Output of a DFT surrogate (not first-principles results)

compound & symmetry & case & functional & surface energy [J/m2] \\
\hline
Sc$_4$GeSb$_3$(100) surface & Pm$\bar{3}$m & - & ML-DFT-r2SCAN & 0.62 \\
Sb$_2$CrRe$_3$(0001) surface & R$\bar{3}$m & - & ML-DFT-r2SCAN & 0.81 \\
Au$_3$Pd$_3$Ni$_5$FeY$_9$(11$\bar{2}$6) surface & R3c & - & ML-DFT-r2SCAN & 1.32 \\
FeP$_2$O$_6$(010) surface & P2$_1$/c & - & ML-r²SCAN+U & 0.76 \\
SnBaAg$_2$Te$_2$S$_2$(100) surface & C2 & - & ML-r²SCAN+rVV10 & 0.40 \\
Y2ZnAs & P21/m & (100) surface & ML-DFT-r2SCAN & 0.99 \\
CuZr$_3$O(025) surface & Cmcm & - & ML-DFT-r2SCAN & 1.78 \\
Mg3Ru2O9 & P-1 & (011) surface & ML-DFT-r2SCAN & 0.63 \\
Au$_5$Sr(11$\bar{2}$0) surface & P6/mmm & - & ML-r²SCAN+rVV10 & 1.11 \\
SnGe$_3$O$_6$(0001) surface & R3 & - & ML-DFT-r2SCAN & 0.06 \\
In$_3$IrZr$_2$(10$\bar{1}$1) surface & R$\bar{3}$m & - & ML-DFT-r2SCAN & 1.17 \\
PdZrO$_3$(10$\bar{1}$1) surface & R3c & - & ML-DFT-r2SCAN & 1.30 \\